Estimated by a model fitted to DFT

surrogate HSE06 predicts that a scandium–gold defect pair (ScSi–AuC) in 4H-SiC has an Eb ((Au_C–Sc_Si) (q = -1) from Au_C (q = 0) + Sc_Si (q = -1), positive = bound) of 0.93 eV.
ML-predicted HSE06 gives a zirconium–potassium defect pair (ZrHf–KHf) in orthorhombic HfO₂ in Pca2₁, #29 an Eb ((K_Hf–Zr_Hf) (q = -1) from K_Hf (q = -1) + Zr_Hf (q = 0), positive = bound) of 0.08 eV.